Estimated by a model fitted to DFT

Q: What does surrogate r²SCAN+rVV10 give for orthorhombic NiSi(001) deposited on body-centered cubic Mo(100)?
A: The ideal work of separation is 4.8 J/m2.

Task: estimate the surrogate r²SCAN+rVV10 result for Fm-3m Co(100) on P63/mmc PtSb(10-10).
Answer: ideal work of separation 2.3 J/m2

Q: What does surrogate r²SCAN+rVV10 give for trigonal HfTe2(0001) deposited on 3C-Ag(100)?
A: The ideal work of separation is 0.9 J/m2.

Q: What does surrogate r²SCAN+rVV10 give for H-phase Ti2AlN(0001) deposited on hexagonal NaO(0001) (remark: this method failed a lab check: work of separation)?
A: The ideal work of separation is 2.9 J/m2.

Q: What does surrogate r²SCAN+rVV10 give for hexagonal Nb4AlC3(0001) deposited on hexagonal C(0001)?
A: The ideal work of separation is 1.2 J/m2.

Q: What does surrogate r²SCAN+rVV10 give for Al(111) on C-ended Ti3AlC(111) (antiperovskite structure) (remark: this method has passed no lab check, and failed one on pairs that react)?
A: The ideal work of separation is 3.1 J/m2.

Q: What does surrogate r²SCAN+rVV10 give for trigonal Ti6O(0001) deposited on rhombohedral Ga2O3(0001) (remark: this method failed a lab check: work of separation)?
A: The ideal work of separation is 3.1 J/m2.

Task: estimate the surrogate r²SCAN+rVV10 result for orthorhombic ZrSi(001) deposited on cubic Si(111) (remark: this method failed a lab check: work of separation).
Answer: ideal work of separation 2.5 J/m2

Task: estimate the surrogate r²SCAN+rVV10 result for A15 W(111) deposited on hexagonal GaS(0001) (remark: this method failed a lab check: work of separation).
Answer: ideal work of separation 1.8 J/m2

Q: What does surrogate r²SCAN+rVV10 give for γ-Ni(110) deposited on orthorhombic Ba2PdF6(100) (remark: this method failed a lab check: work of separation)?
A: The ideal work of separation is 1 J/m2.

Task: estimate the surrogate r²SCAN+rVV10 result for cubic ScAl3(100) deposited on hexagonal NbB2(0001).
Answer: ideal work of separation 4.2 J/m2

Q: What does surrogate r²SCAN+rVV10 give for Cmcm CrB(111) on Pm-3m LaSn3(111)?
A: The ideal work of separation is 2.2 J/m2.

Task: estimate the surrogate r²SCAN+rVV10 result for tetragonal PrOBr(001) deposited on cubic InSb(100).
Answer: ideal work of separation 0.2 J/m2

Task: estimate the surrogate r²SCAN+rVV10 result for AgMg(110) in contact with Ta-terminated Ta2N(0001) (remark: this method has passed no lab check, and failed one on pairs that react).
Answer: ideal work of separation 3.1 J/m2

Q: What does surrogate r²SCAN+rVV10 give for Mo(110) on MgB2(10−11) (aluminium diboride structure) (remark: this method has passed no lab check, and failed one on pairs that react)?
A: The ideal work of separation is 4 J/m2.

Q: What does surrogate r²SCAN+rVV10 give for cubic V3Ge(110) deposited on FeSi-type PdGa(110)?
A: The ideal work of separation is 4.7 J/m2.

Task: estimate the surrogate r²SCAN+rVV10 result for NiAl(110) on ZrO2-ended BaZrO3(001) (cubic perovskite structure) (remark: this method failed a lab check: a work of adhesion's change between two substrates).
Answer: ideal work of separation 1.3 J/m2

Task: estimate the surrogate r²SCAN+rVV10 result for tetragonal Ta2Ni(110) deposited on hexagonal NbSi2(0001).
Answer: ideal work of separation 5.7 J/m2

Q: What does surrogate r²SCAN+rVV10 give for TiAl(101) in contact with Mo2N(101) (remark: this method has passed no lab check, and failed one on pairs that react)?
A: The ideal work of separation is 4.2 J/m2.

Q: What does surrogate r²SCAN+rVV10 give for oP10-CrB4(001) deposited on CrB-type TaB(001)?
A: The ideal work of separation is 4.5 J/m2.

Q: What does surrogate r²SCAN+rVV10 give for tetragonal TiGa3(101) deposited on hexagonal WC(11-20)?
A: The ideal work of separation is 3.7 J/m2.

Task: estimate the surrogate r²SCAN+rVV10 result for orthorhombic Ba3P4(100) deposited on tetragonal NaMgAs(101).
Answer: ideal work of separation 0.5 J/m2

Q: What does surrogate r²SCAN+rVV10 give for TaN(10-10) [P-6m2] deposited on hexagonal AlB2(10-12)?
A: The ideal work of separation is 3 J/m2.

Task: estimate the surrogate r²SCAN+rVV10 result for F-43m CdTe(110) on Fddd BaAu2P4(001).
Answer: ideal work of separation 0.6 J/m2